Estimates, from a fitted model

Columns: ML-estimated band gap [eV]; ML-estimated volume per atom [Å³]; ML-estimated total thermal conductivity [W/(m K)]
SrLaAgS3 2.71, 24.3, 1.14
K2BaNb6Cl18 1.39, 24.3, 1.26
Ag0.05Cs1.95MgSn3Se8 1.89, 33.0, 0.53
InTe0.7Se0.3 (R3m) 0.56, 29.4, 0.87
Gd3Mg0.5Si0.2Sn0.8S7 2.44, 21.9, 0.85
Cs2Na0.98Ag0.02InCl6 4.53, 29.2, 0.82
Sr0.1Ca0.9H2 3.98, 12.58, 4.70
CsCrP2Se7 (C2) 1.34, 28.0, 0.92